Estimated by a model fitted to DFT

[ML-r2SCAN+rVV10] tetragonal Fe2B(001) on top of NaTl-type LiGa(111): ideal work of separation = 2.21 J m-2
[ML-r2SCAN+rVV10] tetragonal Nb5Si3(100) on top of HfO2(010) (Pbca) (remark: this method failed a lab check: work of separation): ideal work of separation = 2.19 J m-2
[ML-r2SCAN+rVV10] Fm-3m NbC(100) on I4/mmm TiGa3(001): ideal work of separation = 2.36 J m-2
[ML-r2SCAN+rVV10] L12 NbIr3(100) on top of orthorhombic SrNbO3(010): ideal work of separation = 3.96 J m-2
[ML-r2SCAN+rVV10] tetragonal Sr2ZnN2(110) on top of orthorhombic AlInN2(110) [wurtzite (10-10)]: ideal work of separation = 1.35 J m-2
[ML-r2SCAN+rVV10] Fd-3m LaRu2(100) on P41212 MgAs4(101) (remark: this method failed a lab check: work of separation): ideal work of separation = 2.61 J m-2
[ML-r2SCAN+rVV10] orthorhombic Sb2S3(100) on top of monoclinic PbTi3O7(100): ideal work of separation = 0.55 J m-2
[ML-r2SCAN+rVV10] α-Ti3SiC2(0001) on top of cubic ScSb(100): ideal work of separation = 2.75 J m-2
[ML-r2SCAN+rVV10] orthorhombic YGe3(010) on top of tetragonal SrMoO4(001) (remark: this method failed a lab check: work of separation): ideal work of separation = 1.46 J m-2
[ML-r2SCAN+rVV10] RuAl(110) on Ti-terminated Ti2SC(0001) (remark: this method has passed no lab check, and failed one on pairs that react): ideal work of separation = 4.8 J m-2
[ML-r2SCAN+rVV10] P63/mmc Tm(10-10) on Pnma Sr3GeO(010) (remark: this method failed a lab check: work of separation): ideal work of separation = 1.66 J m-2
[ML-r2SCAN+rVV10] rhombohedral Bi(0001) on top of tetragonal NbAs(101): ideal work of separation = 0.93 J m-2